MgBr2(0001) [P-3m1] deposited on Si(111) [Fd-3m], coincidence cell 3 | ML-r²SCAN+rVV10 with HSE06 band edges | valence offset (film less substrate): -2.89 eV
monoclinic Cu2CdGeSe2O2 (#5), copper vacancy (V_Cu), in the growth that favours it most | ML-r²SCAN with HSE06 band edges (remark: further charges may be stable) | formation energy with Fermi level in mid gap: 0.42 eV
TiTa4S8 (P63/mmc) | ML-r²SCAN, quasi-harmonic to first order | mean linear thermal expansion at 300 K by r2SCAN: 8.0 10⁻⁶/K
orthorhombic YCu2Sb2 (#63), (001) surface | ML-r²SCAN+rVV10 | work function: 4.60 eV